crystal  method  remark  result
P6_3/mmc Na3As(0001) contacted by P4/nmm InBi(001)  ML-r²SCAN+rVV10 with HSE06 band edges  this method failed a lab check  Schottky barrier Φn 0.45 eV
a-Ni67P18Si15  ML-r2SCAN meta-GGA  a learned potential made the glass  energy of formation -0.40 eV per atom
Pb(001) on NbB(010) (CrB structure)  ML-r²SCAN+rVV10  this method failed a lab check  work of interfacial separation per unit area 2.48 J m-2
Cmc2_1 K2Se3(100) deposited on R3m BaTiO3(11-20)  ML-r²SCAN+rVV10 with HSE06 band edges  -  valence-band edge of the film above that of the substrate 2.03 eV